Output of a DFT surrogate for possibly hypothetical materials (not calculations)

ML-r²SCAN+U predicts that K2WF7 in C2/c has a hole mass of 28.5 m0.
ML-DFT (r2SCAN) predicts that AgTi2(PO4)3 in R3, no. 146 has a hole mass of 13.3 m0.
ML-r²SCAN+rVV10 gives Hg(ClO4)2·6H2O in P-3m1, no. 164 a hole mass of 10.7 m0.
ML-r²SCAN, averaged at 300 K, over all directions predicts that SnMo2O8 in P21/c, no. 14 has an average hole effective mass of 5.0 m0.
ML-r²SCAN+rVV10 gives IrSbS in P213, no. 198 a hole mass of 0.53 m0.
ML-DFT (r2SCAN) predicts that BaH2SeO2F4 in Pmn21, no. 31 has a hole mass of 8.2 m0.
ML-DFT (r2SCAN) predicts that CaMnV2O8 in C2/m has a hole mass of 2.88 m0.
ML-r²SCAN+U gives AlCoB5O10 in P21/c, no. 14 a hole mass of 21.9 m0.
ML-r²SCAN+rVV10 gives NaTeF5 in Pnma, no. 62 a hole mass of 5.7 m0.
ML-HSE06 + SOC gives HgCdTeSe in R3m, no. 160 a hole mass of 0.39 m0.
ML-DFT (r2SCAN) predicts that Ag5Ca2Al(PO4)4 in Cc, no. 9 has a hole mass of 8.6 m0.
ML-r²SCAN+U gives Cu2CoGaO4 in P-3m1 a hole mass of 3.9 m0.